Predictions of a model fitted to DFT for known or invented materials (not simulated directly):

We ran ML-r²SCAN on tetragonal SrHI in P4/nmm, no. 129 (temp. 300 K) and found that its κ_lat without phonon-isotope scattering is 2.4 W/m·K.

We ran ML-r²SCAN on tetragonal Ba₄Sr₄O₉ in P4₁, no. 76 (temp. 300 K) and found that its κ_lat without phonon-isotope scattering is 1.4 W/m·K.

We ran ML-r²SCAN on CdHg2S3 in Cc (at 300 K) and found that its κ_lat without phonon-isotope scattering is 0.5 W/m·K.

When orthorhombic TiSnO₄ in C222₁, no. 20 is calculated with ML-r²SCAN, the r2SCAN-BTE orientationally averaged lattice thermal conductivity at 300 K in the isotopically pure limit is 9 W/m·K.

We ran ML-r2SCAN+rVV10 on rhombohedral AlGeSe₃ in R3̄, no. 148 and found that its r2SCAN-BTE orientationally averaged lattice thermal conductivity at 300 K in the isotopically pure limit is 7 W/m·K.

When trigonal Se₃O₄ in P3₁21, no. 152 is calculated with ML-r2SCAN+rVV10, the r2SCAN-BTE orientationally averaged lattice thermal conductivity at 300 K in the isotopically pure limit is 1.0 W/m·K.

When Na3VSe4 in P21/c (at 300 K) is calculated with ML-r²SCAN, the κ_lat without phonon-isotope scattering is 0.4 W/m·K.

We ran ML-r2SCAN+rVV10 on monoclinic BaSc₂Se₄ in C2/m, no. 12 and found that its r2SCAN-BTE orientationally averaged lattice thermal conductivity at 300 K in the isotopically pure limit is 2.7 W/m·K.

We ran ML-r²SCAN on monoclinic ordered BeSiAs₁.₅Sb₀.₅ in C2, no. 5 (temp. 300 K) and found that its κ_lat without phonon-isotope scattering is 67 W/m·K.

We ran ML-r²SCAN on monoclinic ordered Sr₀.₅Ca₀.₅Se₀.₅S₀.₅ in P2₁/c, no. 14 (temp. 300 K) and found that its κ_lat without phonon-isotope scattering is 6 W/m·K.

We ran ML-r2SCAN+U on orthorhombic HfSnAs₄O₁₀ in Pnma, no. 62 (temp. 300 K) and found that its κ_lat without phonon-isotope scattering is 1.8 W/m·K.

We ran ML-r2SCAN+rVV10 on orthorhombic CaP₂ in Pna2₁, no. 33 (temp. 300 K) and found that its κ_lat without phonon-isotope scattering is 2.3 W/m·K.

We ran ML-r2SCAN+U on orthorhombic Mg₂O₃Ta in Amm2, no. 38 (temp. 300 K) and found that its κ_lat without phonon-isotope scattering is 19 W/m·K.

When rhombohedral Zn₂PoS in R3m, no. 160 is calculated with ML-r2SCAN+rVV10, the r2SCAN-BTE orientationally averaged lattice thermal conductivity at 300 K in the isotopically pure limit is 7 W/m·K.

When triclinic CrPSe₃Te in P1̄, no. 2 (temp. 300 K) is calculated with ML-r2SCAN+rVV10, the κ_lat without phonon-isotope scattering is 3.1 W/m·K.

We ran ML-r²SCAN on tetragonal BeIn₂Te₄ in I4̄, no. 82 and found that its r2SCAN-BTE orientationally averaged lattice thermal conductivity at 300 K in the isotopically pure limit is 4 W/m·K.

When monoclinic RbKZrO₃ in C2/c, no. 15 is calculated with ML-r²SCAN, the r2SCAN-BTE orientationally averaged lattice thermal conductivity at 300 K in the isotopically pure limit is 2.3 W/m·K.

We ran ML-r2SCAN+rVV10 on CuCdAuSiS4 in I-4 and found that its r2SCAN-BTE orientationally averaged lattice thermal conductivity at 300 K in the isotopically pure limit is 0.6 W/m·K.

When rhombohedral TmAgSe₂ in R3̄m, no. 166 is calculated with ML-r²SCAN, the r2SCAN-BTE orientationally averaged lattice thermal conductivity at 300 K in the isotopically pure limit is 1.0 W/m·K.

We ran ML-r²SCAN on monoclinic Li₃Pb₂PaSe₆ in C2/m, no. 12 (temp. 300 K) and found that its κ_lat without phonon-isotope scattering is 1.0 W/m·K.

When monoclinic Si(NO₄)F in C2/c, no. 15 (temp. 300 K) is calculated with ML-r²SCAN, the κ_lat without phonon-isotope scattering is 6 W/m·K.

When monoclinic ZnNi₂O₄ in Cm, no. 8 (temp. 300 K) is calculated with ML-r2SCAN+U, the κ_lat without phonon-isotope scattering is 15 W/m·K.

We ran ML-r2SCAN+rVV10 on tetragonal Cu₂MgGeTe₄ in I4̄2m, no. 121 (temp. 300 K) and found that its κ_lat without phonon-isotope scattering is 6 W/m·K.

We ran ML-r²SCAN on TbAsO4 in I41/a and found that its r2SCAN-BTE orientationally averaged lattice thermal conductivity at 300 K in the isotopically pure limit is 10 W/m·K.